All values below are estimates from a machine-learned model of what the named method would give, not calculations or measurements. Some random noise has been added.

The value we adopt for the surrogate HSE06 incremental binding energy (separate cluster and interstitial minus the combined complex, all neutral) of a single NV defect in Ge with an extra Cl atom between lattice sites attached is 3.4 eV.
The pair binding strength (energy by which the neutral pair lies below its separate neutral constituents) for an interstitial W atom immediately neighbouring H occupying one Si site in Si, according to surrogate HSE06, is about 2.62 eV.
If surrogate HSE06 is used for the Cl-on-Ge substitution and an interstitial Cr atom side by side in germanium (remark: all defects neutral), the resulting defect-defect binding energy is 2.22 eV.
For the binding energy of substitutional Cd and an interstitial O atom side by side in Ge (remark: all defects neutral), surrogate HSE06 yields 0.65 eV.
The surrogate HSE06 pair binding energy (neutral charge states, negative if unbound) for Be substituting for Si and a single Pt interstitial side by side in silicon is 2.08 eV.
With exchange and correlation described by surrogate HSE06, the neutral-interstitial binding energy for Si containing an interstitial Fe atom attached to a dopant-vacancy complex of composition SeV is 3.0 eV.
In this work, the neutral-pair binding energy (positive when the pair is more stable than its separate neutral parts) for the nearest-neighbour pair of Na substituting for Ge and an extra Ag atom between lattice sites in germanium at the surrogate HSE06 level is 3.14 eV.
Surrogate HSE06 | the complex formed when the O_i defect joins the Zn2V complex in Si | interstitial binding energy (relative to the existing neutral cluster and a distant neutral interstitial, positive if bound) | 2.6 eV
Result for the nearest-neighbour configuration of the Mn interstitial and substitutional N on the Ge site in germanium, surrogate HSE06 level, pairing energy (isolated neutral defects minus neutral pair, positive if bound): 3.1 eV.
Note on a monovacancy with three Ga and one N substituted in its first shell in silicon: total binding energy (energy released on assembling the neutral cluster from isolated neutral defects) with surrogate HSE06 is 6.0 eV.
Modelling the nearest-neighbour pair of the Mo_Si substitutional defect and the Al_i defect in silicon with surrogate HSE06, one finds that the neutral-pair binding energy (positive when the pair is more stable than its separate neutral parts) is 2.5 eV.
Using surrogate HSE06, we find that the complex binding energy (sum of the two neutral formation energies minus that of the neutral pair) for the 1NN complex of the W-on-Ge substitution with the Ru interstitial in germanium is 1.8 eV.
The surrogate HSE06 value of the defect-pair binding energy for a pair of adjacent defects in SiGe comprising the Na-on-Si substitution and a single Sb atom replacing Ge (remark: all defects neutral) is 2.1 eV.
